Surrogate-model predictions

surrogate HSE gives interstitial Cu next to interstitial Fe in diamond cubic Si [Fd-3m] (remark: shallow levels aren't counted) a transition level above valence band (+2/+1) of 0.29 eV. ML-estimated HSE gives substitutional As on the O site next to substitutional N on the O site (As_O–N_O) in α-Al2O3 [R-3c] a binding energy (positive if they attract) (between neutral defects) of 1.53 eV.